ML-DFT-r2SCAN gives CoTe3Ir4Pt3Pb (R3m) a bulk modulus B0 of 118 GPa.

ML-DFT-r2SCAN gives Zr₃Sc on top of a-ZrO₂ (remark: a learned potential made the glass; this method failed a lab check) an EWF of 3.66 eV.